formula & symmetry & functional & predicted energy band gap [eV] \\
\hline
CaInSbTe & R3m & ML-DFT-HSE06 & 0.88 \\
O₄OsTl₃ & I4₁md & ML-DFT-HSE06 & 1.62 \\
AlBCeO₅ & P2₁/c & ML-DFT-HSE06 & 3.20 \\
Bi₂Mg₂Sr & C2/m & ML-DFT-HSE06 & 0.57 \\
GdO₈TlW₂ & Cm & ML-DFT-HSE06 & 4.41 \\
CsSi3InN4 & P21/m & ML-DFT-HSE06 & 2.11 \\
C₂₀H₁₄CdO₁₀ & P1̄ & ML-GW (G₀W₀@r²SCAN) & 4.60 \\
CuS₂Ti & R3m & ML-DFT-HSE06 & 0.41 \\
MgTiF₆ (magnesium fluorotitanate) & R3̄ & ML-QSGW & 10.66 \\
CK₃NaO₃STe & P1 & ML-DFT-HSE06 & 2.64 \\
NaCd26Se26I & R3m & ML-HSEsol & 1.46 \\
K₂S₁₁Sn₂Y₄ & P1 & ML-DFT-HSE06 & 2.94 \\
Mg₂NP₃Sn₂ & C2 & ML-GW (G₀W₀@r²SCAN) & 1.96 \\
CsNaHgS2 & Cmme & ML-DD-r²SCANH with spin-orbit coupling & 4.36 \\
Sc4Al4As4Se3O3 & P1 & ML-DFT-HSE06 & 1.53 \\
Br₂Ca₄NP & P2₁3 & ML-DFT-HSE06 & 3.03 \\
BBr₁₂Y₅Zr₂ & P1̄ & ML-DFT-HSE06 & 0.69 \\
ordered Ag₂CdSn₀.₇₅Ge₀.₂₅Se₄ & Cm & ML-DFT-HSE06 & 0.82 \\
ordered AlSb₀.₅As₀.₅ & P4̄m2 & ML-HSEsol & 1.24 \\
ordered Ba₂TcHf₀.₅Ti₀.₅O₆ & P6₃mc & ML-DFT-HSE06 & 2.50 \\
C₅H₁₁O₆P & P1̄ & ML-GW (G₀W₀@r²SCAN) & 8.83 \\
HfNTi₄ & C2/c & ML-DFT-HSE06 & 0.00 \\
Sr4Ta2O9 & P-3c1 & ML-DFT-HSE06 & 5.76 \\
RbK3Zn2Sn2 & Pm & ML-DFT-HSE06 & 0.67 \\
Mg4TeSe3 & Pmn21 & an ML model of an optimally tuned hybrid with spin-orbit coupling & 4.26 \\
SrRb2IrF8 & P2/m & ML-DFT-HSE06 & 2.15 \\
C₁₇I₁₁NO₄ & P2₁/m & ML-DFT-HSE06 & 2.01 \\
Cd₂S₄Se₄Si₃ & P4̄ & ML-G0W0 with spin-orbit coupling & 3.65 \\
CdC₆O₄Cl₂H₂ & P2₁/c & ML-DFT-HSE06 & 4.05 \\
SrNiSn & P4/nmm & ML-DFT-HSE06 & 0.00 \\
H₂Mn₃NaO₆ & P1̄ & ML-DFT-HSE06 & 2.61 \\
As₄Ba₂UZn₂ & C2/m & ML-DFT-HSE06 & 0.61 \\